EuGaCl6 displays an ML-estimated high-frequency permittivity of 3.35.
KP(SO4)2 displays an ML-estimated mean atomic volume of 13.8 Å³/atom.